Machine-learning estimates for materials that may not exist:

At the ML-r2SCAN level, tetragonal K2PdSiTe4 (I4/mcm) shows a static dielectric constant of 10.4.

According to ML-PBEsol+U, triclinic KSrCeBiO6 (P-1) has a static dielectric constant of 23.5.

According to ML-r2SCAN and PBEsol+U, monoclinic Tb3InFeCu4Si2S13 (C2) has a static dielectric constant of 15.9.

According to ML-r2SCAN, Be3Al2Sn6O18 (P6/mcc) has a static dielectric constant of 9.8.

At the ML-r2SCAN+U and HSE06 level, orthorhombic MnTaO4 (Fdd2) shows a static dielectric constant of 29.2.

At the ML-r2SCAN level, monoclinic Nd2CuTiO6 (P21/c) shows a static dielectric constant of 28.7.

According to ML-r2SCAN+U and HSE06, orthorhombic CaMg14FeS16 (Pmmm) has a static dielectric constant of 15.7.

According to ML-r2SCAN and HSE06, hexagonal Sr2LaYb2Sn8N15 (P63mc) has a static dielectric constant of 19.5.